Surrogate-model predictions

| crystal | system | theory | migration barrier [eV] |
|---|---|---|---|
| 3C-carborundum | vacancy-mediated potassium diffusion on the carbon sublattice, q = +1 | ML-estimated DFT-r2SCAN | 5.49 |